Predictions of a model fitted to DFT for materials that may not exist (not first-principles results):

Within ML-r2SCAN, Sr5AlZn2Rh2 (P4/mmm) is found to have an elastic constant C44 of 16.7 GPa.